Q: What does ML-r2SCAN give for AlYCa3O6 [R-3c]?
A: The static dielectric constant is 17.5.

Task: estimate the ML-r²SCAN+U+rVV10 and HSE06 result for MnTl2F6 [Fm-3m].
Answer: static dielectric constant 12.3

Q: What does ML-r²SCANh give for CrSnO4 [Cmmm]?
A: The static dielectric constant is 19.7.

Q: What does ML-r2SCAN give for Bi2NbScB6O16 [P21/c]?
A: The static dielectric constant is 17.2.

Q: What does ML-r²SCAN and r²SCAN+rVV10 give for GaSiAs [P2]?
A: The static dielectric constant is 13.2.

Q: What does ML-r²SCAN+U, with HSE06's ε∞ give for PaTa2B3O12 [P-1]?
A: The static dielectric constant is 16.4.

Q: What does ML-r²SCAN and r²SCAN+rVV10 give for Ca2As2O5 [P21/c]?
A: The static dielectric constant is 10.0.

Task: estimate the ML-r2SCAN result for LiB6C [Cmce].
Answer: static dielectric constant 9.5